Surrogate-model predictions

## corundum Al2O3 (space group #167), migration of the As(O)–Va(O) pair, singly positive
ML-estimated r²SCAN results
migration barrier: 3.07 eV

## 3C-SiC (space group #216), migration of the Sr(Si)–Va(Si) pair, doubly positive
estimated r²SCAN results
migration barrier: 4.96 eV

## YF3 (space group Pnma), Ta migration by the interstitial mechanism, orthorhombic, charge +5
surrogate r²SCAN results
migration barrier: 2.59 eV

## zinc-blende ZnTe (space group #216), Co diffusing interstitially, doubly positive
estimated HSE06 results
migration barrier: 0.44 eV

## cubic Rh (space group Fm-3m, No. 225), diffusion of Rh-site Cl via Rh vacancies, fcc
ML-r²SCAN results
migration barrier: 1.23 eV

## diamond-cubic C (space group #227), migration of the Nb(C)–Va(C) pair, net charge 0
surrogate HSE06 results
migration barrier: 8.96 eV

## fluorite-type CaF2 (space group #225), migration of the Cl(F)–Va(F) pair, singly positive
estimated HSE06 results
migration barrier: 1.77 eV

## rhombohedral LiTaO3 (space group #161), N diffusing interstitially, singly negative
ML-HSE06 results
migration barrier: 1.12 eV

## ordered crystalline InGaZnO4 (space group #10), P diffusing interstitially, singly negative
ML-estimated HSE06 results
migration barrier: 0.98 eV

## bixbyite In2O3 (space group #206), Zn diffusing interstitially, net charge 0
estimated r²SCAN results
migration barrier: 0.71 eV

## wurtzite AlN (space group #186), Ag diffusing interstitially, doubly positive
estimated r²SCAN results
migration barrier: 1.03 eV

## tetragonal ZrO2 (space group #137), Co diffusing interstitially, doubly positive
estimated HSE06 results
migration barrier: 2.31 eV

## HfO2 (space group P21/c), Au migration by the interstitial mechanism, monoclinic, charge +1
ML-r²SCAN results
migration barrier: 2.39 eV

## rock-salt TiC (space group #225), migration of the Se(C)–Va(C) pair
ML-predicted r²SCAN results
migration barrier: 4.46 eV

## TaC (space group Fm-3m), Ni migration by the vacancy mechanism, rock-salt, on C's site, paired with a vacancy of C
ML-predicted r²SCAN results
migration barrier: 3.84 eV

## zinc-blende ZnS (space group #216), migration of the Sc(Zn)–Va(Zn) pair, singly negative
estimated HSE06 results
migration barrier: 1.47 eV